Estimated by a model fitted to DFT

When ZnIn2Te4(001) with a MnPt(001) overlayer is calculated with ML-r2SCAN+rVV10 (remark: this method failed a lab check: work of separation), the separation work is 1.8 J/m2. When BeSe(100) with a Bi4Se3(0001) overlayer is calculated with ML-r2SCAN+rVV10 (remark: this method failed a lab check: work of separation), the separation work is 0.3 J/m2. When hexagonal GaN(10-10) with a Nb3Au(100) overlayer is calculated with ML-r2SCAN+rVV10 (remark: this method failed a lab check: work of separation), the separation work is 3.4 J/m2. We ran ML-r2SCAN+rVV10 on TiRe(110) with a Zr(10-10) overlayer and found that its separation work is 4.6 J/m2. When AgInS2(110) with a RuB2(110) overlayer is calculated with ML-r2SCAN+rVV10 (remark: this method failed a lab check: work of separation), the separation work is 1.6 J/m2. When Ta(100) with a Ba3SnO(110) overlayer is calculated with ML-r2SCAN+rVV10, the separation work is 1.3 J/m2. When tetragonal BaTiO3(110) with a Pb3O4(100) overlayer is calculated with ML-r2SCAN+rVV10, the separation work is 1.2 J/m2. We ran ML-r2SCAN+rVV10 on LiBr(110) with a TiRu(111) overlayer (remark: this method failed a lab check: work of separation) and found that its separation work is 1 J/m2. We ran ML-r2SCAN+rVV10 on Pm-3m LaSn3(110) on R-3m RbErO2(10-14) (remark: this method failed a lab check: work of separation) and found that its separation work is 0.8 J/m2.